Ag2HgGeO4 [Pmn21]
functional: ML-r²SCAN
static dielectric constant: 14.0

BaBr2·6H2O [#150]
functional: ML-r2SCAN and r2SCAN+rVV10
static dielectric constant: 6.8

LuCu6Ta7O22 [R-3]
functional: ML-r²SCAN
static dielectric constant: 61.7

CsGdNiO3 [R3]
functional: ML-PBEsol+U
static dielectric constant: 13.5